A fitted model's guesses (not simulated directly):

| Formula | Functional | Remark | Work of separation [J/m²] |
|---|---|---|---|
| Immm Nb3B4(001) on Cc Ga2Se3(010) | ML-r2SCAN+rVV10 | this method failed a lab check | 2.40 |
| P4/mmm TiAl(001) on R-3 ZnGeO3(0001) | ML-r2SCAN+rVV10 | this method failed a lab check | 2.48 |